| Compound | Symmetry | Case | Theory | Remark | Result |
|---|---|---|---|---|---|
| ZrSm2SnO7 | Imma | (100) surface plane | ML-r2SCAN | 4f levels left out | ionization energy 5.25 eV |
| Tl in Ni at 400 K | - | - | ML-r2SCAN | - | segregation free energy at grain boundaries (ΔF_seg) -0.99 eV |
| Hf3Nb6Pb2O25 | P1 | - | ML-r2SCAN | - | static dielectric constant 35.7 |
| SnScLuCs2S5 | Cc | - | ML-HSE06 | - | predicted energy gap 2.17 eV |
| SrTe | Pnma | Sr on Te's site | ML-r²SCAN+rVV10 with HSE06 band edges | further charges may be stable | (-/0) thermodynamic transition level above the valence band edge 2.26 eV |
| MnPd6Te2 | P-62m | - | ML-r2SCAN | - | bulk modulus B_0 126 GPa |
| InAg2Th | Fm-3m | (210) surface plane | ML-r2SCAN | - | E_surf 1.24 J m-2 |
| a-HfSiO4 with a CaTa overlayer | - | - | ML-r2SCAN | a learned potential made the glass; this method failed a lab check | effective work function 3.66 eV |
| SnRb2BrCl5 | I4mm | - | ML-r²SCAN+rVV10 | - | hole effective mass m_h* 1.70 m_e |
| GaAlLa2O6 | Fm-3m | - | ML-PBE0 | without LO-TO splitting | highest optical phonon frequency at Γ 776 1/cm |
| a-Ta0.8Hf0.2O2.4/Si3Ge stack | - | - | ML-r²SCAN with hybrid band edges | a learned potential made the glass; this method failed a lab check | conduction band lineup (Ta0.8Hf0.2O2.4 measured from Si3Ge) 0.93 eV |
| crystalline Pt3Mo on amorphous ZrO2 with 4.5 O/nm² between them | - | - | ML-r2SCAN | a learned potential made the glass | rigid work of separation 2.80 J m-2 |
| YGd3BaSi3O13 | P6_3 | - | ML-G0W0 with spin-orbit coupling | - | predicted energy gap 7.40 eV |
| SmAgTe2 | P3m1 | (11-20) surface | ML-r²SCAN+rVV10 | 4f levels left out | ionization energy 5.16 eV |
| Sr2ZrPd2 | P21/c | - | ML-r2SCAN | - | intraband plasma frequency 1.79 eV |
| Cd0.375Zn0.625S–Ge heterointerface on Zn0.625Cd0.375S(001) | - | - | ML-HSE06+SOC | this method failed a lab check | conduction band lineup (Ge measured from Zn0.625Cd0.375S) 0.14 eV |
| Sn2Ga4Ta3O15 | P-3m1 | (10-12) surface plane | ML-r2SCAN | - | energy of hydrogen adsorption with the regularized-restored SCAN (r²SCAN) functional -0.59 eV |
| Cr3Sn on amorphous Al2O3 | - | - | ML-r2SCAN | a learned potential made the glass; this method failed a lab check | effective work function 4.32 eV |
| Li2TeO3F2 | Pnma | - | ML-r2SCAN | - | predicted energy gap 3.41 eV |
| Mg15Te6As4P2 | P-3m1 | (10-12) surface plane | ML-r2SCAN | - | ionization energy 4.61 eV |
| BaSrScTaO6 | F-43m | - | ML-r2SCAN | - | hole effective mass m_h* 2.00 m_e |
| amorphous Ta63Ti37 oxide | - | - | ML-r²SCAN+rVV10 | a learned potential made the glass | formation energy per atom (E_form) -3.11 eV/atom |
| ScRuLa | P2_1/c | - | ML-r2SCAN | - | ΔH_f -0.36 eV/atom |
| CdAg2SiTeS3 | Cm | substitutional O impurity at the Te site | an ML model of the study of a defect (r²SCAN, against HSE06's band edges) | further charges may be stable | defect formation enthalpy at mid-gap E_F under the growth conditions most favourable to the defect 1.32 eV |